Surrogate-model predictions

- cubic In2O3, complex of a B atom occupying an In site and a Cu atom at an interstitial site: ML-estimated HSE06 energy released by the reaction B_In(0) + Cu_i(+1) → B_In–Cu_i(+1) 0.98 eV
- wurtzite ZnO [P63mc], Sc on Zn's site next to interstitial Mn: ML-estimated HSE06 (remark: shallow levels aren't counted) position of the +3/+2 level above the VBM 1.04 eV
- 4H-SiC, single C vacancy directly beside substitutional P on the C site: ML-HSE06 pair binding energy (P_C(+1) + v_C(-2) → P_C–v_C(-1)) 1.9 eV
- α-Al2O3 [R-3c], Li on Al's site next to interstitial F: ML-estimated HSE06 binding energy of the pair in charge state +2 1.16 eV
- YF3, interstitially diffusing Cu in the 0 charge state, orthorhombic: ML-HSE06 migration barrier 0.85 eV
- monoclinic ZrO2, Be occupying one Zr site immediately neighbouring the Co_i defect: estimated HSE06 (remark: shallow levels aren't counted) +3/+1 transition level relative to the CBM (downward) 4.29 eV
- β-Ga2O3, Ge at a site normally held by Ga as a nearest neighbour of the P-on-O substitution: surrogate HSE06 (remark: shallow levels aren't counted) CBM-referenced depth of ε(+2/0) 2.12 eV
- wurtzite AlN, B_Al-O_i pair: estimated HSE06 binding energy (positive if they attract) (B_Al(+1) + O_i(0) → B_Al–O_i(+1)) 1.22 eV
- β-Si3N4, single C atom replacing N and one Nb atom in place of a host Si atom on neighbouring sites: surrogate HSE06 fixed-charge binding energy (q = -2) -0.68 eV
- wurtzite GaN, Si_Ga substitution paired with an extra, interstitial oxygen atom: ML-estimated HSE06 binding energy in the neutral charge state 0.7 eV
- quartz (SiO2) [P3221], first-neighbour pair formed by substitutional N on the O site and Sc on the Si sublattice: surrogate HSE06 energy released by the reaction N_O(-1) + Sc_Si(-1) → N_O–Sc_Si(-2) -1.61 eV
- ZrN, vacancy-assisted Al on N sites (with V_N), rock-salt: surrogate r2SCAN migration enthalpy 4.07 eV
- HfZrO4 [Pc], interstitial Cr atom with charge +1, ordered ferroelectric: surrogate r2SCAN activation energy for migration 2.31 eV
- monoclinic HfO2, La on the Hf site next to a vacancy on the Hf site: ML-predicted HSE06 binding energy for La_Hf(-1) + v_Hf(-2) → La_Hf–v_Hf(-3) 0.77 eV
- bulk hexagonal BN, Si_N-Ti_B pair: estimated HSE06 complex binding energy with E_F at mid-gap 2.31 eV
- diamond cubic Si [Fd-3m], interstitial manganese beside an extra, interstitial lithium atom: estimated HSE06 binding energy in the neutral charge state 0.49 eV
- zinc-blende CdTe, Cl substituting for Te adjacent to Br on the Te sublattice: ML-HSE06 charge-conserving binding energy for Br_Te(+1) + Cl_Te(+1) → Br_Te–Cl_Te(+2) -0.1 eV
- hexagonal La2O3 [P-3m1], Be substituting for La immediately neighbouring the La monovacancy: ML-predicted HSE06 fixed-charge binding energy (q = 0) 1.01 eV
- cuprite Cu2O, B on Cu's site next to Ga on O's site: surrogate HSE06 binding energy associated with B_Cu(+2) + Ga_O(+1) → B_Cu–Ga_O(+3) 0.73 eV
- diamond-cubic Ge [Fd-3m], Sb on Ge's site next to vanadium (V, which isn't a vacancy) on Ge's site: ML-estimated HSE06 E$_{b}$ (positive means attraction) for E$_{F}$ at midgap 0.59 eV
- InGaZnO4 [P2/m], Pt on interstitial sites carrying total charge +1, ordered crystalline: ML-estimated r2SCAN long-range migration barrier 1.06 eV
- zinc-blende InP, interstitially diffusing Be in charge state 0: surrogate r2SCAN long-range migration barrier 0.98 eV